Rough figures, taken from calculations and perturbed at random.

Approximate r2SCAN meta-GGA segregation energy at the most favorable site for W alloyed with Bi (T = 600 K): about -2.9 eV.
The approximate r2SCAN meta-GGA result for the E(Si site, 2nd Si$_{0.75}$Ge$_{0.25}$ atomic layer) − E(main interface site) of In in place of Ge or Si at the interface of Si0.75Ge0.25 on Si(001) (1.69×10¹⁴ per cm²) (remark: the alloy is an ordered stand-in) is 0.05 eV.
In the case of the Si-on-Ga or Si-on-In substitutional defect at the interface of In$_{0.5}$Ga$_{0.5}$As on (001) InP (1.43 x 10^14 cm^-2) (remark: another sort of site lies lower), the energy to transfer the dopant from the In$_{0.5}$Ga$_{0.5}$As interior to the interface from approximate r2SCAN meta-GGA is 0.0 eV.
In the case of a Ti dopant on a Mo site (TiMo) in 2H-moly disulfide, the E$_{CBM}$ - E(-/2-) from approximate HSE06 hybrid DFT is about 0.96 eV.
The approximate HSE06+SOC prediction for the valence band step from Hg$_{0.5625}$Mg$_{0.4375}$S to ZnS$_{0.25}$Se$_{0.75}$ of the ZnS$_{0.25}$Se$_{0.75}$/Hg$_{0.5625}$Mg$_{0.4375}$S heterojunction on a (001) GaAs substrate is about 0.5 eV.
Estimated energy barrier for three-dimensional migration for Mo$_\text{i}$ diffusion in zinc-blende gallium monoarsenide (charge state 0) (remark: If the spin changes on the way, to 4 unpaired electrons, the barrier in r2SCAN could be as low as 1.26 eV; If the spin changes on the way, to 4 unpaired electrons, the barrier in HSE06 could be as low as 1.27 eV; If the spin changes on the way, to 2 unpaired electrons, the barrier in r2SCAN in the smaller cell could be as low as 1.69 eV) (approximate r2SCAN meta-GGA): about 2.14 eV.
The approximate r2SCAN+rVV10 with HSE06 band edges Schottky barrier to the conduction band for vanadium (100)/single-layer tungsten disulfide (remark: the sheet didn't stay whole; this method failed a lab check: a barrier's change between two contacts, against spectra) is 0.67 eV.
According to approximate r2SCAN+rVV10 with HSE06 band edges, the valence band step from WTeSe to MoSeS for monolayer WTeSe stacked on monolayer molybdenum sulfide selenide (remark: this method failed a lab check: barrier for holes) equals -1.0 eV.
The approximate HSE06 hybrid DFT value of the complex binding energy for neutral pair from neutral constituents (positive means attraction) for a defect pair of a Mg dopant on a Zr site and a Mg dopant on a Zr site (MgZr–MgZr) in monoclinic zirconium(IV) oxide (remark: the host may rearrange around Mg_Zr–Mg_Zr(0)) is 1.01 eV.
Going by approximate r2SCAN meta-GGA, the segregation energy at the most favorable site for Pd alloyed with N (T = 800 K) should be -0.87 eV.
Evaluating the energy barrier for three-dimensional migration for As$_\text{i}$ diffusion in rhombohedral lithium metatantalate (charge state +3) with approximate HSE06 hybrid DFT gives about 2.9 eV.
Q: What is the approximate r2SCAN meta-GGA upper bound for the barrier height of long-range 3-D migration for Pd migration by the interstitial mechanism in SnO (P4/nmm, tetragonal, charge 0)? A: about 2.36 eV.
Based on approximate r2SCAN+rVV10 with HSE06 band edges, the conduction band step from arsenene to WTeS for monolayer WTeS stacked on monolayer arsenene is estimated at -1.35 eV.
Within the approximate HSE06 hybrid DFT approximation, the metastable E$_{CBM}$ - E(0/-) for Si on Hf's site next to Ta on Hf's site in HfO2 (Pca21) takes the value about 1.37 eV.
With exchange and correlation described by approximate HSE06 hybrid DFT, the complex binding energy for neutral pair from neutral constituents (positive means attraction) for C on N's site next to Hf on Al's site in wurtzite AlN (P63mc) is 4.00 eV.
The approximate r2SCAN meta-GGA result for the segregation energy at the most favorable site of Mo alloyed with Ni (T = 550 K) is about -1.87 eV.
For SrFI on Bi2Te3 (remark: this method failed a lab check: barrier for holes), approximate r2SCAN+rVV10 with HSE06 band edges gives the valence band step from SrFI to Bi$_2$Te$_3$ as about 1.42 eV.
